Estimates, from a fitted model

Columns: ML-estimated band gap [eV]; ML-estimated thermal conductivity κ [W/(m K)]; ML-estimated volume per atom V₀ [Å³]; ML-estimated enthalpy of formation ΔH_f [eV atom⁻¹]; ML-estimated zero-frequency dielectric constant
Sc1.95Bi0.05O3 = 5.31 9.8 12.0 -3.9 16
Na4MgP2 = 1.61 2.42 25 -0.56 10
BeCuPdS3 = 1.18 3.89 16.4 -0.61 12
Co0.95Ni0.05TiO3 = 2.27 3.76 10.3 -2.5 22
K0.5GeHg1.6975Zn0.0525S4 = 2.43 0.59 25 -0.50 15
Rb2Sn3HgS8 = 2.39 0.70 28 -0.74 12
Ca2TmRuO6 = 1.39 2.80 12.5 -2.8 21
Ge0.5Hg0.5S = 2.07 1.61 24 -0.34 15
AgBiBr5.65Cs2I0.35 = 2.19 0.313 37 -1.2 13
Nb0.5K0.5S2 = 1.91 1.60 25 -1.0 11
C3N = 2.83 36.4 11.2 0.19 4.2
Y3Pb10I3O13 = 2.75 1.07 21 -1.8 22
YHS = 2.66 5.4 15.5 -1.7 15
Sm3.2Nd0.8Se3O4 = 1.80 2.19 19.3 -3.0 21
Na2Hg3(GeO4)2 = 2.95 1.77 14.5 -1.4 9
Pbcm La4Pt(AsS5)2 = 1.67 1.08 23 -1.6 19
Pnma Bi0.46Sb1.54Se2.81S0.19 = 1.02 0.60 27 -0.26 90
In1.55Ga0.45HgSe4 = 1.54 0.97 27 -0.56 13
Cs2FeNaBr6 = 1.75 0.74 33 -1.6 7.9
Ba3Ir2O7 = 0.21 2.26 15.3 -2.1 23
AgCd4Al5S12 = 3.09 1.41 23 -1.1 8
CaGd2Si2O7F2 = 6.78 2.03 12.4 -3.7 11
As2SnSe6 = 1.36 1.25 26 -0.20 23
AgGaS0.12Se1.88 = 1.83 0.70 24 -0.52 10
CsAlS2 = 4.70 1.49 30 -1.6 7.4
Li0.1Na0.9AsSe2 = 1.72 0.80 25 -0.61 17
KLa0.7Gd0.3Ti2O6 = 3.38 2.09 12.3 -3.4 190
BaCdSe2 = 2.29 0.95 30 -1.5 14
Pnma Sn0.9Ge0.1ZrS3 = 1.39 1.31 24 -1.3 25
Sn0.51Co0.49S2 = 1.14 4.70 18.7 -0.47 15
Cs3BaAg7Sn2S10 = 2.09 0.217 27 -0.76 10
Sn2SbS0.7O1.3I3 = 1.63 0.56 32 -0.74 25